All results below come from a machine-learned surrogate that estimates what the named method would give; none is a calculation or measurement. Some random noise has been added.

In the case of Pt(001) in contact with C54-structured TiSi₂(001) across an interface containing boron impurities at 1.4e15 cm⁻² (remark: not checked against measurements), the work of separation (relaxed, with the impurity staying on whichever surface gives the lower energy) from ML-r2SCAN is 2.1 J m⁻².
For substitutional tellurium in the interfacial region of HfIr₃ (relaxed from COD 1522740)/Si(001) (remark: an idealized interface), the segregation energy (final minus initial energy as the dopant leaves the semiconductor interior for the best interface site) at the ML-r2SCAN level of theory is -1.3 eV.
For reference, the ML-r²SCAN+rVV10 relaxed separation work for a film of W(110) on IrO₂(100) with an amount of oxygen equivalent to 0.58 ML at the interface (remark: this method has passed no lab check, and failed one on pairs that react) is 1.8 J m⁻².
The predicted pairing energy for neutral defects (positive if bound) for the silicon–silver complex (Si_S–Agᵢ) in zincblende zinc sulphide, using ML-HSE06, is 2.9 eV.
With the ML-HSE06 functional, the pairing energy (neutral pair from neutral constituents, positive means attraction) for interstitial Al next to interstitial Pd in diamond cubic Si (Fd-3m) works out to about 1.2 eV.
If ML-r2SCAN is used for one niobium atom in an interstitial position at an interface site in the AuSn/Si(001) stack (remark: an idealized interface), the resulting best-site segregation energy is -1.9 eV.
